Estimates, from a fitted model

# ML-estimated static dielectric constant; ML-estimated formation energy [eV/atom]; ML-estimated modulus of rigidity [GPa]
Ti0.99Al0.01Se2: 65 -1.22 22.7
TbCu3B3O9: 8.4 -2.21 48.0
Ba2DyNb0.3Ta0.7Sm0.018O6.04: 36.6 -3.46 82
SrLa2Si3W5O20: 15.0 -2.76 64
strontium europium vanadium oxide Sr2EuVO6: 15.5 -3.23 45.0
cerium lanthanum oxide Ce0.5La0.5O1.885: 23.8 -3.79 73
sodium potassium cobalt oxide Na7KCo2O6: 9.3 -1.49 19.4
Fe2.86Si0.14O4: 21.1 -1.74 59
barium copper titanium oxide BaCu3Ti4O12 (Im-3, no. 204): 121 -2.60 100
Cu3As2ClF15: 4.79 -1.94 13.2
HgCl1.98I0.02: 11.0 -0.76 6.5
BaSrHfPbO6: 29.4 -2.84 79
Tm3AuO6: 14.0 -3.06 73
ErB4Ga3O12: 11.6 -2.71 75
Sm6I5V2Cl23 (P21/c, no. 14): 7.4 -1.96 9.1
Ba2ZnTe9O22: 18.0 -1.50 22.8